| crystal | space group | method | R at λ = 650 nm [%] |
|---|---|---|---|
| tetragonal Y2PSe | P4/mmm | ML-r²SCAN | 13.4 |
| hexagonal LaAgSi | P6_3/mmc | ML-r²SCAN | 48.1 |